Predictions of a model fitted to DFT for known or invented materials (not calculations).

## amorphous 59B2O3-41La2O3 (mol%)
ML-r2SCAN+rVV10 results
remark: a learned potential made the glass
average nearest-neighbor bond length: 2.12 angstrom

## amorphous Si64B36 oxynitride with 25% N
ML-r2SCAN+rVV10 results
remark: a learned potential made the glass
average nearest-neighbor bond length: 1.58 angstrom

## amorphous C55Si38H7 (ρ = 2.728 g/cm³)
ML-r2SCAN+rVV10 results
remark: a learned potential made the glass
average nearest-neighbor bond length: 1.86 angstrom

## amorphous Mg43Si15Te42
ML-r2SCAN+rVV10 results
remark: a learned potential made the glass
average nearest-neighbor bond length: 2.64 angstrom

## amorphous Ge53Hf47 oxide
ML-r2SCAN+rVV10 results
remark: a learned potential made the glass
average nearest-neighbor bond length: 1.96 angstrom

## amorphous Ge28In23Te13Se36
ML-r2SCAN+rVV10 results
remark: a learned potential made the glass
average nearest-neighbor bond length: 2.67 angstrom

## amorphous Sb16As6Te72S6
ML-r2SCAN+rVV10 results
remark: a learned potential made the glass
average nearest-neighbor bond length: 2.81 angstrom

## amorphous Al0.76Hf0.17Si0.07O0.4N0.813
ML-r2SCAN+rVV10 results
remark: a learned potential made the glass
average nearest-neighbor bond length: 1.92 angstrom

## HfYO$_{x}$N$_{y}$ glass (Hf:Y = 69:31, O:N = 94:6)
ML-r2SCAN+rVV10 results
remark: a learned potential made the glass
average nearest-neighbor bond length: 2.17 angstrom

## Fe63Mg25Al9Ta3 glass
ML-r2SCAN results
remark: a learned potential made the glass
average nearest-neighbor bond length: 2.74 angstrom

## amorphous 82Ta2O5–18Ga2O3 (mol%)
ML-r2SCAN+rVV10 results
remark: a learned potential made the glass
average nearest-neighbor bond length: 1.94 angstrom

## amorphous Fe79B16Ti5
ML-r2SCAN results
remark: a learned potential made the glass
average nearest-neighbor bond length: 2.51 angstrom